## Na<sub>2</sub>LiY<sub>3</sub>Se<sub>6</sub> (sodium lithium yttrium selenide) (space group C2/m, #12), (010) face, from the bulk band edges
ML-HSE06 results
CBM depth below vacuum: 3.06 eV

## La-Ag-Co compound La<sub>9</sub>Ag<sub>5</sub>Co<sub>4</sub> (space group P4/mmm, #123)
ML-r2SCAN results
700–1350 nm absorption cross section per volume of a sphere in water in the small-particle limit: 5.90 μm²/μm³

## Ca-Ir-Ga-Ni compound Ca<sub>2</sub>Ir<sub>4</sub>GaNi<sub>3</sub> (space group P-4m2, #115)
ML-r2SCAN results
plasmonic quality factor −ε<sub>1</sub>/ε<sub>2</sub> at 633 nm: 0.22

## NiZnSi<sub>2</sub>P<sub>4</sub> (space group I-4, #82)
ML-r2SCAN results
hole-polaron mass m<sub>pol</sub>: 0.50 mₑ

## In<sub>3</sub>TaO<sub>7</sub> (indium tantalum oxide) (space group C222<sub>1</sub>, #20)
ML-r²SCAN + SOC results
spin splitting ΔE<sub>VB</sub>: 0.14 meV

## Ti2RuO (space group P4/mmm)
ML-r2SCAN results
ρλ: 8.9 ×10⁻¹⁶ Ω m²

## Y<sub>4</sub>Mo<sub>2</sub>Zn<sub>3</sub>As<sub>3</sub> (yttrium molybdenum zinc arsenide) (space group C2/c, #15)
ML-r2SCAN results
atomic volume: 20.2 Å^3/atom

## NLi5VW2O7 (space group P21/m)
ML-r²SCAN+U results
volume scaling exponent of the magnetic moment: 0.44

## Cr-Mo-Au compound Cr<sub>3</sub>Mo<sub>58</sub>Au<sub>17</sub> (space group Pnnm, #58)
ML-r2SCAN results
SOC-corrected formation energy: 0.04 eV per atom

## Ti6RhCo5 (space group C2/m)
ML-r2SCAN results
atomic volume: 13.5 Å^3/atom

## ordered La<sub>3</sub>PdTe<sub>1.5</sub>S<sub>0.5</sub> (space group C2/m, #12)
ML-r²SCAN+rVV10 results
E<sub>coh</sub> (SOC): 5.23 eV per atom

## Sr<sub>4</sub>Ge<sub>5</sub>Ga<sub>2</sub> (space group P2/m, #10)
ML-r2SCAN results
E<sub>coh</sub> (SOC): 3.47 eV per atom

## La-Al-Zn-Sn compound La<sub>2</sub>Al<sub>3</sub>ZnSn<sub>4</sub> (space group P-4m2, #115)
ML-r2SCAN results
SOC-corrected formation energy: -0.33 eV per atom

## Cs2HgSiTe4 (space group I-42m)
ML-r²SCAN+rVV10 shifted to the HSE06 gap results
refractive index n (λ → ∞): 2.58

## Ti2AlS (space group R3m)
ML-r2SCAN results
absorptive part ε<sub>2</sub> of the interband dielectric function averaged from 800 to 2500 nm: 27.4

## Th-Co-Ga compound ThCoGa<sub>4</sub> (space group Cmcm, #63)
ML-r2SCAN results
max. atomic moment: 0.66 μ_B